BaMg₂As₂(0001) (P-3m1) covered by ZrPtGe(001) (Pnma)
functional: ML-r²SCAN+rVV10 with HSE06 band edges
remark: this method failed a lab check
electron barrier: 0.5 eV